Values estimated by a neural network (not calculations)

ML-r2SCAN+rVV10 predicts that amorphous Si72Na28 oxide (remark: a learned potential made the glass) has an elastic modulus of 54 GPa.

ML-r²SCAN gives BaSiAsP (#9) (at 300 K) a κ_lat without phonon-isotope scattering of 1.65 W/m·K.

ML-r2SCAN+rVV10 predicts that Nb₂Pd₃Te₅ in bilayer form (remark: this method failed a lab check) has a work of separation of 0.369 J/m².

ML-GGA-PBEsol predicts that SmRhIn (#189) has a bulk modulus K of 106 GPa.

ML-r²SCAN predicts that Li₂Nb₂CoAsPd₂ (#216) has a heat of formation of -0.36 eV per atom.

ML-r2SCAN+rVV10 predicts that Rb₇Th₃Mn₇As₁₁ (#129) has an effective mass of electrons of 1.11 m_e.

ML-r2SCAN+rVV10 predicts that amorphous Zr67Hf19Sc14 oxide (remark: a learned potential made the glass) has a ΔE_form of -3.70 eV per atom.

an ML model of the study of adsorption in HSE06+D4 (starting from r2SCAN's structures) gives Al₂GaGe₄Rh₄(10-11) (#166) a ΔE_H* (HSE06+D4) of -0.37 eV.

ML-r2SCAN+rVV10 predicts that Cu₂LaTe₃(20-1) (#12) has an electron work function of 5.09 eV.

ML-r²SCAN gives SnAs₄S₈ (#216) an ε(0) of 35.7.

ML-HSE gives AgFeB₂S₄ (#82) an estimated electronic band gap of 2.06 eV.

ML-r2SCAN+rVV10 gives amorphous La₀.₆₃Hf₀.₂₉Si₀.₀₈O₁.₆₉ (remark: a learned potential made the glass) an elastic modulus of 92 GPa.

ML-r2SCAN and r2SCAN+rVV10 predicts that CuZnSbSe4 (I-4) has an ε(0) of 13.7.

ML-r2SCAN+rVV10 gives Sr₃Mg₃Sn₂O₂ (#62) a bulk modulus K of 55 GPa.

ML-r2SCAN+rVV10 gives CLu₄Te₃(211) (#217) an electron work function of 3.25 eV.

ML-r2SCAN+rVV10 gives amorphous Al79P11Li10 oxide (remark: a learned potential made the glass) an elastic modulus of 129 GPa.

ML-HSE gives the point defect Si_Al in AgCd₂AlS₄ (#121) (remark: further charges may be stable) a (1+/0) thermodynamic transition level above the valence band edge of 2.47 eV.

ML-r²SCAN gives Pd3Ti on amorphous Al2O3 with 2 O/nm² between them (remark: a learned potential made the glass) a rigid work of separation of 2.41 J/m².

ML-r2SCAN+rVV10 with HSE06 band edges gives the point defect Brᵢ in Cu₂MgSnSe₄ (#31) (in the growth that favours it most) (remark: further charges may be stable) a formation energy (EF = Eg/2) of 2.70 eV.

ML-r²SCAN predicts that Zr₄W₃ (#176) has a shear modulus G of 42.5 GPa.

ML-HSE predicts that FrRbFeS₂ (#72) has an ε_inf of 4.05.

ML-r²SCAN predicts that CaPbCdO₄ (#10) has an effective mass of holes of 2.35 m_e.

ML-r²SCAN predicts that Rh₂Bi(100) (#62) has an electron work function of 4.30 eV.

ML-RPBE gives Y₅Tc₂O₁₂(11-2) (#12) a hydrogen adsorption energy calculated with the RPBE functional of -0.65 eV.

ML-r²SCAN gives Ca₃Mg₇Rh₃Au₇ (#5) a bulk modulus K of 80 GPa.

ML-r2SCAN+rVV10 predicts that amorphous Sn₀.₅₉Zn₀.₂₁Zr₀.₁₃W₀.₀₇O₁.₈₆ (remark: a learned potential made the glass) has an elastic modulus of 117 GPa.

ML-r²SCAN predicts that amorphous SiO2/HfO2 with an oxide layer of 75% W and 25% Ba (remark: a learned potential made the glass; this method failed a lab check; the HfO2 is largely crystalline) has a threshold voltage shift of -0.631 V.

ML-r2SCAN+rVV10 with HSE06 band edges gives Ag(001) deposited on YAlO₃(100) an n-type barrier height of 3.28 eV.

ML-r²SCAN gives Sc3MgSn2 (Pnma) an estimated electronic band gap of 0.00 eV.

ML-r2SCAN with HSE06's shift predicts that amorphous Ge33Sb23Te44 (remark: a learned potential made the glass; this method failed a lab check) has an estimated E_Tauc of 0.38 eV.

ML-r²SCAN predicts that Cr₂Ga₃Fe (#147) has a bulk modulus K of 95 GPa.

ML-HSE06+D3 gives Se5Mo4O30 (P3) an estimated electronic band gap of 3.35 eV.